All values below are estimates from a machine-learned model of what the named method would give, not calculations or measurements. Some random noise has been added.

For the solute segregation energy (energy with the dopant at its preferred interface site less that with it in the semiconductor) for a single Al interstitial sitting between the BaGe (relaxed from COD 2311050) film and the Si(111) surface (remark: an idealized interface), the estimated r2SCAN value is about -1.46 eV.
Here the dopant segregation energy (positive if the dopant prefers the semiconductor interior to every interface site) for the RhGe/Si(001) interface with an extra Ag atom between lattice sites (remark: an idealized interface) is given by estimated r2SCAN as -2.1 eV.
The estimated r2SCAN value of the dopant segregation energy (best interface site relative to the semiconductor interior, negative if the interface is preferred) for Ge occupying one Si site placed at the BaGe (relaxed from COD 2311050)-on-Si(001) interface (remark: an idealized interface) is about -0.1 eV.
As for the Sc interstitial at an interface site in the Sc3Si5/Si(001) stack (remark: an idealized interface), the dopant segregation energy with estimated r2SCAN comes out at about -1.05 eV.
We report the estimated r2SCAN segregation energy (energy change on moving the dopant from inside the semiconductor to its most stable interface site) for RhSi (FeSi type) on Si(001) with N on a host lattice site at the interface (remark: an idealized interface) as -2.0 eV.
The estimated r2SCAN functional places the interface segregation energy (referenced to the dopant inside the semiconductor, negative if the best interface site attracts it) for interstitial O placed at the TaIr3 (relaxed from COD 1538001)-on-Si(001) interface (remark: an idealized interface) at -0.48 eV.
The estimated r2SCAN prediction for the interface segregation energy (referenced to the dopant inside the semiconductor, negative if the best interface site attracts it) of the Mo3Si/Ge(001) interface with a single Ga atom replacing Ge (remark: an idealized interface) is about -0.52 eV.
Based on estimated r2SCAN, the dopant segregation energy (best interface site relative to the semiconductor interior, negative if the interface is preferred) for one P atom in place of a host Si atom located at the Si(001)/YB2 (relaxed from COD 1510853) boundary (remark: an idealized interface) is estimated at -1.6 eV.
With estimated r2SCAN, the interfacial segregation energy for interstitial Cu at the interface of Ge(001) with an overlayer of La3Se4 (relaxed from COD 1537932) (remark: an idealized interface) is about -0.8 eV.
Evaluating the segregation energy (energy change on moving the dopant from inside the semiconductor to its most stable interface site) for the YGe/SiGe(001) heterointerface hosting a single Ru interstitial (remark: an idealized interface) with estimated r2SCAN gives -2.4 eV.
Within the estimated r2SCAN approximation, the interface segregation energy for an interstitial Zr atom sitting between the YB2 film and the Si(111) surface (remark: an idealized interface) takes the value -0.9 eV.
